InLa5Y4 (space group P4/mmm) was studied in ML-r²SCAN, where its Young's modulus E equals 54 GPa. Within ML-r²SCAN, BeBi18CIn4Zr30 (space group P-31m) is found to have a Young's modulus E of 142 GPa.